Task: estimate the ML-r2SCAN+U result for MgCrAs2O7 (space group P21/c).
Answer: electron band mass 0.49 m_e

Task: estimate the ML-r2SCAN result for Al<sub>4</sub>Co<sub>2</sub>HfSc (space group P2<sub>1</sub>/c).
Answer: modulus of rigidity 73 GPa

Task: estimate the ML-r2SCAN result for CoMg<sub>3</sub>Ni<sub>2</sub> (space group P-3m1).
Answer: plasma frequency 4.07 eV

Task: estimate the ML-HSE06 result for Cs3Li2(Te2)4 (space group C2/m).
Answer: predicted E<sub>g</sub> 0.00 eV